These calculated values have been blurred a little, so none is exact.

For reference, the approximate r2SCAN+rVV10 with HSE06 band edges valence band discontinuity ΔEv (positive if higher in Mg₃NF₃) for cubic Si(100) with a cubic Mg₃NF₃(100) overlayer is -3.0 eV.
When Ge on Si's site next to a vacancy of Si in 4H-SiC (P63mc) (remark: Ge_Si–v_Si(0) can rearrange into a lower defect; Ge_Si–v_Si can rearrange into a lower defect; v_Si can rearrange into a lower defect) is treated with approximate r²SCAN, the pair binding energy for (Ge_{Si}–Vac_{Si})⁰ from Ge_{Si}⁰ + Vac_{Si}⁰ (positive means attraction) is 0.08 eV.
If approximate r²SCAN is used for S on the O site neighboring a Ga vacancy defect in β-Ga₂O₃ (remark: S_O–v_Ga can rearrange into a lower defect), the resulting metastable (2+/+) CTL above the VBM is 2.1 eV.
The short answer is that the approximate r2SCAN (VASP, on a learned potential's structure, cutoff ev: 450, mesh ang: 32, semicore: True) per-defect segregation energy for a Σ = 13 (510) molybdenum grain boundary with C inserted into interstice 1 is -2.2 eV.
For a system consisting of a (31-40) grain boundary in Ru, second form, with C in hole 1, the approximate r²SCAN per-defect segregation energy is about -1.2 eV.
At the approximate PBE0 level, the (+/0) CTL above the VBM for the O self-interstitial neighboring the O self-interstitial in m-ZrO₂ (remark: O_i–O_i(0) is lower with its parts further apart) is 1.63 eV.
Using approximate r2SCAN+rVV10 with HSE06 band edges, we find that the valence band discontinuity ΔEv (positive if higher in PbI₂) for a WSSe/PbI₂ heterobilayer (remark: this method failed a lab check: barrier for holes) is about -1.59 eV.
The short answer is that the approximate HSE (2+/+) CTL below the CBM for La on the Hf site neighboring an O vacancy defect in HfZrO₄ (Pc, ordered alloy structure) is 5.0 eV.
For the electron Schottky barrier shift ΔφBn of Se substituting for Si in plane 3 (site 1, 4 Si neighbors) at the a-Ti₀.₅₀Si₀.₅₀/Si interface, sample 14 (remark: the film changed), approximate HSE06+SOC yields -0.22 eV.
Approximate HSE | a substitutional Mn impurity (Ga or In site) at the In₀.₅Ga₀.₅P/GaAs(001) interface (incorporated dose: 1.56x10^14 at/cm2) | segregation energy from bulk In₀.₅Ga₀.₅P | about -0.1 eV
Approximate r²SCAN predicts the three-dimensional diffusion barrier (upper limit) for interstitial Ca (Caᵢ) diffusion in ordered crystalline InGaZnO₄ (doubly positive) to be about 2.11 eV.
We report the approximate r²SCAN 3D migration barrier for interstitial He (Heᵢ) diffusion in W as 0.1 eV.
